yttrium nickel tin boride Y$_{2}$Ni$_{6}$Sn$_{3}$B (P6/mmm, #191) / ML-r²SCAN / resistivity at 300 K: 31.4 μΩ cm
BaRa$_{2}$GeS$_{4}$ (Imma, #74) / ML-r2SCAN+rVV10 / estimated band gap: 2.13 eV
ZnS0.375Se0.25Te0.375/Al0.0625Ga0.9375As on GaAs(001) / ML-HSE06+SOC (remark: this method failed a lab check) / electron barrier from the first layer into the second: -0.24 eV
C12H9Br2NO2S (P-1) / ML-HSE06 / estimated band gap: 4.03 eV
bixbyite-type Bi$_{2}$O$_{3}$, V$_{O}$ migration, ion charge: -2, path: the easiest / ML-HSE06 on a learned potential's paths / migration barrier: 0.64 eV
GaAs0.375Sb0.625/Hg0.1875Cd0.125Mg0.6875Se on AlAs0.25Sb0.75(001) / ML-HSE06+SOC (remark: this method failed a lab check) / electron barrier from the first layer into the second: 0.03 eV
interface of β-AlGaO$_{3}$ with β-(Al$_{x}$Ga$_{1-x}$)$_{2}$O$_{3}$ (x = 0.75), strained to β-Al$_{0.75}$In$_{0.25}$GaO$_{3}$ (001) / an ML model of a dielectric-dependent hybrid+SOC (remark: this method failed a lab check) / hole barrier from the first layer into the second: 0.18 eV
crystalline Hf$_{3}$VC$_{4}$/HfO$_{2}$ interface, with 7 interfacial O atoms per nm² / ML-r²SCAN (remark: a learned potential made the glass) / unrelaxed work of separation: 3.00 J/m²
intermetallic Mn$_{2}$Co$_{11}$Bi$_{7}$ (P$\bar{1}$, #2), (1$\bar{1}$0) surface plane / ML-r²SCAN / surface energy: 0.45 J/m²
RbCaLuTeO$_{6}$ (F$\bar{4}$3m, #216) / ML-r²SCAN / shear modulus: 88 GPa
Sn(100) [I4$_{1}$/amd]/SrMnO$_{3}$(111) [Pm$\bar{3}$m] / ML-r2SCAN+rVV10 (remark: this method failed a lab check) / work of separation: 1.66 J/m²
bilayer ScI3 / ML-r2SCAN+rVV10 (remark: this method failed a lab check) / work of separation: 0.188 J/m²